Estimated by a model fitted to DFT

We ran ML-estimated HSE06 on B substituting for Si next to Mg substituting for Si in 4H-SiC in P63mc and found that its binding energy (positive if they attract) (B_Si(-1) + Mg_Si(0) → B_Si–Mg_Si(-1)) is 0.49 eV.